Learned estimates of DFT results for known or invented materials (not first-principles results).

compound & symmetry & case & functional & result \\
\hline
Ba$_{8}$PtAu$_{2}$ & C2/m, no. 12 & - & ML-DFT-r2SCAN & modulus of rigidity (G) 6 GPa \\
AlGeAs & Imm2 & Ge and Al on each other's sites, charge: 0 & ML-r²SCAN+rVV10 & formation energy of a pair of neighbouring anti-site defects 1.0 eV \\